Neural-network predictions

ML-HSE predicts that ScIr2Si2 (Pbcm) has an estimated band gap of 0.00 eV.
ML-r²SCAN gives an Y₃ZnIn₄Pt₂(001) slab (I4/mmm) a surface energy of 1.10 J/m2.
ML-r²SCAN predicts that Rb₂NaRhF₆ (Fm3̄m) has a static permittivity of 5.55.
ML-HSE gives a germanium-on-aluminum substitution (GeAl) in CaAl₂O₄-II (remark: further charges may be stable) a transition level above valence band (0/-1) of 4.85 eV.
ML-r²SCAN gives an IrSiAsAl(101) slab (Pnma) a surface energy of 1.10 J/m2.
ML-r²SCAN gives La₄Si₂O₇Te₃ (I4₁/amd) an electronic permittivity of 5.86.
ML-r2SCAN+rVV10 with HSE06 band edges gives a cubic SrS(100)/monoclinic HfS₃(001) junction a valence offset (film less substrate) of 1.25 eV.
ML-r2SCAN+rVV10 gives a-SiC₃ (mass density 2.324 g cm⁻³) (remark: a learned potential made the glass) a formation energy of 0.54 eV/atom.
ML-r2SCAN+rVV10 predicts that ML PtTe₂ supported on Nb(110) has a unrelaxed work of separation of 2.02 J/m².
ML-r²SCAN predicts that La₂FePt (Pnma) has a plasma frequency of 1.77 eV.
ML-r2SCAN+rVV10 predicts that amorphous Hf69Al24Zr7 oxynitride with 48% N (remark: a learned potential made the glass) has a formation energy of -2.62 eV/atom.
ML-r2SCAN+rVV10 gives Ca₆LaSm₂Ag₃S₁₂ (P2/m) a bulk modulus of 65 GPa.
ML-r²SCAN gives a WRhSi(102) slab (Pnma) a work function of 4.64 eV.
ML-r2SCAN+rVV10 predicts that C₄H₄ClKN₂O₃ (P2₁/c) has a hole mass of 14.5 m_e.
ML-r2SCAN+D3 gives a-Te₀.₇₁As₀.₁₂Se₀.₀₉Ge₀.₀₈ (remark: a learned potential made the glass) a formation energy of 0.09 eV/atom.
ML-HSE predicts that RbNa₅Be₈O₁₁ (P1̄) has an estimated band gap of 5.43 eV.
ML-r2SCAN, quasi-harmonic to first order predicts that Zr₂Ru₅GaRh₂ (Cm) has a mean linear thermal expansion at 300 K by r2SCAN of 7.9 10⁻⁶/K.
ML-r²SCAN gives the (10-12) surface of MgSb2O6 (P-31m) an ionization energy of 7.40 eV.
ML-r²SCAN predicts that BaY₃Zn₄Si₁₂ (P3m1) has a plasma frequency of 3.15 eV.
an ML model of a dielectric-dependent hybrid + SOC predicts that the β-(In₀.₁₂₅Ga₀.₈₇₅)₂O₃/β-Al₀.₅In₀.₅GaO₃ heterojunction grown on β-Al₀.₅Ga₁.₅O₃(2̄01) (remark: this method failed a lab check) has an electron barrier from the first layer into the second of 0.12 eV.
ML-r2SCAN+rVV10 gives SiPbN₅Cl₂ (C2/m) a mean electron mass of 3.0 m_e.
ML-r2SCAN+rVV10 predicts that the Cu₃Au(111)–β-YF3-structured YF₃(111) interface (remark: this method failed a lab check) has a work of separation of 0.53 J/m².
ML-r2SCAN+rVV10 gives Sc4Si3 (I-43d) a bulk modulus of 91 GPa.
an ML model of a dielectric-dependent hybrid + SOC predicts that the AgNbO₃/Ba₀.₅Sr₀.₅Zr₀.₂₅Hf₀.₇₅O₃ heterojunction grown on BiSc₀.₇₅Lu₀.₂₅O₃(001) (remark: this method failed a lab check) has an electron barrier from the first layer into the second of 2.50 eV.
ML-r²SCAN predicts that a ZrW₂/c-BN(110) Schottky junction has an interface energy of 3.32 J/m².
ML-GGA-PBEsol predicts that Y₅Sc₇MnCu₃₅O₃₂ (Pmma) has an estimated band gap of 0.00 eV.
ML-r2SCAN+rVV10 gives ML InSe supported on TiTe₂ a unrelaxed work of separation of 0.25 J/m².
ML-r²SCAN predicts that Zr₆C₅As₂ (P3̄m1) has an energy of formation of -0.94 eV/atom.
ML-r²SCAN predicts that a KScSe₂(101̄1) slab (R3̄m) has a surface energy of 0.49 J/m2.
ML-r²SCAN predicts that FrBaSrTlF12 (Pm-3) has a hole mass of 11.7 m_e.
ML-r2SCAN+rVV10 predicts that ML phosphorene supported on In(101) has a unrelaxed work of separation of 0.51 J/m².
ML-HSE gives Ba(IO₃)₂·H₂O (C2/c) an estimated band gap of 5.23 eV.